Properties predicted by machine learning for known or invented materials (not calculations):

ML-DFT (r2SCAN) gives amorphous Si55Y36Ca9 oxynitride with 38% N (remark: a learned potential made the glass) a zero-frequency dielectric constant of 12.

ML-DFT (r2SCAN) gives amorphous W81As19 oxide (remark: a learned potential made the glass) a zero-frequency dielectric constant of 11.

ML-DFT (r2SCAN) predicts that glassy Hf₀.₆₁Si₀.₁₈Y₀.₁₂La₀.₀₉O₁.₉ (remark: a learned potential made the glass) has a zero-frequency dielectric constant of 16.

ML-DFT (r2SCAN) predicts that glassy Se₀.₄₃Te₀.₂₈Ge₀.₂₂Sn₀.₀₇ (remark: a learned potential made the glass) has a zero-frequency dielectric constant of 16.